Estimated by a model fitted to DFT

Formula; Method; Remark; Work of separation [J/m²]
Co (100) (Fm-3m) on a CoSi (110) (P213) substrate; ML-estimated r2SCAN+rVV10; -; 3.9
ThIr5 (0001) (P6/mmm) on a LaBr3 (10-10) (P63/m) substrate; ML-estimated r2SCAN+rVV10; this method failed a lab check: work of separation; 0.8